1. LaNi₃Ca₂ (P6/mmm): ML-DFT (r2SCAN) N(EF) 0.58 per eV per atom
2. CaScAu₄Zn₂ (R3̄m): ML-DFT (r2SCAN) ε2 at 633 nm 10
3. BaPbGe₃O₉ (P6̄c2): ML-DFT (r2SCAN) max. e31,f (clamped film) 0.09 C/m²
4. BaGa2OGe (Imm2): ML-DFT (r2SCAN) reflectivity at 450 nm 50 %
5. Cu₂RuO₅ (C2/c): ML-DFT (r2SCAN) N(EF) 0.22 per eV per atom
6. Ba₂H₃At (P3̄m1): ML-DFT (r2SCAN) effective mass of holes in the a–b plane 0.4 m_e
7. Ti₁₆Ir₁₅Sb (Immm): ML-DFT (r2SCAN) E 236 GPa
8. SrVF₄ (P4/mmm): ML-r²SCAN shifted to the HSE06 gap threshold energy for direct absorption of 10 per micrometer 7.9 eV